Learned estimates of DFT results:

Calculations on the CaGe$_{0.5}$Zr$_{0.5}$O$_{3}$/Ca$_{0.5}$Pb$_{0.5}$Sn$_{0.5}$Ti$_{0.5}$O$_{3}$ interface on a (001) Ba$_{0.5}$Pb$_{0.5}$Sn$_{0.5}$Ti$_{0.5}$O$_{3}$ substrate with an ML model of a dielectric-dependent hybrid + spin-orbit coupling (remark: this method failed a lab check) yield an electron barrier from the first layer into the second of -1.51 eV. Calculations on Ba$_{3}$Al$_{2}$As$_{4}$ (Pnnm) with ML-r²SCAN+rVV10 yield an estimated band gap of 0.93 eV.